A fitted model's guesses for real and hypothetical materials (not first-principles results)

[ML-r²SCAN+rVV10] ordered CdTe0.75Se0.25 (Pmm2), at 300 K: constant-volume heat capacity = 1.22 MJ/(m³ K)
[ML-r2SCAN meta-GGA] CaTa2O3(AsO4)2 (C2/c), at 300 K: constant-volume heat capacity = 2.27 MJ/(m³ K)
[ML-r2SCAN meta-GGA] SrAu2SnO6 (Cc), at 300 K: constant-volume heat capacity = 2.28 MJ/(m³ K)
[ML-r²SCAN+rVV10] BiAlSeS2 (P21/m), at 300 K: constant-volume heat capacity = 1.52 MJ/(m³ K)
[ML-r²SCAN+rVV10] Gd2TeSe2 (Immm), at 300 K: constant-volume heat capacity = 1.23 MJ/(m³ K)
[ML-r²SCAN+rVV10] LiIn2AsS2 (I-4m2), at 300 K: constant-volume heat capacity = 1.54 MJ/(m³ K)
[ML-r²SCAN+rVV10] RbEuMn2AgI4Cl4 (P-1), at 300 K: constant-volume heat capacity = 1.21 MJ/(m³ K)
[ML-r2SCAN meta-GGA] AgCo3(GeO3)4 (P-1), at 300 K: constant-volume heat capacity = 2.65 MJ/(m³ K)
[ML-r2SCAN meta-GGA] Sc2InAg2PS5 (P21/c), at 300 K: constant-volume heat capacity = 1.83 MJ/(m³ K)
[ML-r2SCAN meta-GGA] Sr2HgSbAs (P-1), at 300 K: constant-volume heat capacity = 1.28 MJ/(m³ K)
[ML-r²SCAN+rVV10] NiPdF4 (P21/c), at 300 K: constant-volume heat capacity = 2.85 MJ/(m³ K)
[ML-r2SCAN meta-GGA] Zn3Al2Se6 (R3), at 300 K: constant-volume heat capacity = 1.59 MJ/(m³ K)
[ML-r²SCAN+U] KLa2CuO4 (P-3m1), at 300 K: constant-volume heat capacity = 1.92 MJ/(m³ K)
[ML-r2SCAN meta-GGA] Li5NCl2 (Immm), at 300 K: constant-volume heat capacity = 2.25 MJ/(m³ K)
[ML-r2SCAN meta-GGA] Sn4B3Rh3O12 (P21), at 300 K: constant-volume heat capacity = 2.25 MJ/(m³ K)
[ML-r²SCAN+rVV10] defect chalcopyrite ZnIn2Se4, at 300 K: constant-volume heat capacity = 1.47 MJ/(m³ K)
[ML-r²SCAN+rVV10] ordered W0.75Mo0.25Se2 (P-6m2), at 300 K: constant-volume heat capacity = 1.85 MJ/(m³ K)
[ML-r2SCAN meta-GGA] Na2Sr2Si5O13 (P-1), at 300 K: constant-volume heat capacity = 2.07 MJ/(m³ K)
[ML-r²SCAN+U] Cs3BaMnFe3O10 (Pnma), at 300 K: constant-volume heat capacity = 1.87 MJ/(m³ K)
[ML-r2SCAN meta-GGA] Li2Ba2UO2Se4 (P-1), at 300 K: constant-volume heat capacity = 1.60 MJ/(m³ K)
[ML-r²SCAN+U] K2RbTl3F9 (I-4), at 300 K: constant-volume heat capacity = 2.11 MJ/(m³ K)
[ML-r2SCAN meta-GGA] La2GaNbO7 (Imma), at 300 K: constant-volume heat capacity = 2.52 MJ/(m³ K)
[ML-r2SCAN meta-GGA] Sr3MgIrO6 (R-3c), at 300 K: constant-volume heat capacity = 2.57 MJ/(m³ K)
[ML-r2SCAN meta-GGA] SrGe2O5 (Cmce), at 300 K: constant-volume heat capacity = 2.65 MJ/(m³ K)